ML estimates for possibly hypothetical materials (not calculations).

* TiAlCu₂BSe₉ in P3, at 300 K: ML-r2SCAN percentage contribution of four-phonon processes to the scattering of heat-carrying phonons 11.5
* Ti4CAs2N in P-3m1: ML-r2SCAN single-crystal elastic constant C44 159.7 GPa
* XeTe4O4F20 in P-1: ML-r2SCAN electronic band gap at the r2SCAN level without SOC 3.27 eV
* Cs₃Mn₂BiI₉ in P3̄m1: ML-HSE06 predicted minimum vertical gap between the valence and conduction bands 2.37 eV
* Pt3GeBi5 in P31m: ML-r²SCAN+rVV10 interband contribution to ε2 at 0.5 eV 71
* amorphous La32Pt30Sc25Zr13 oxide: ML-r²SCAN+rVV10 (remark: a learned potential made the glass) mean coordination of the cations 6.02
* Y₄Ta₂Cr₃GeN₈ in P2₁: ML-r2SCAN elastic modulus 276 GPa
* Mg₂Pt₄Ge₃ in Cmce: ML-r2SCAN interband contribution to ε2 at 0.75 eV 56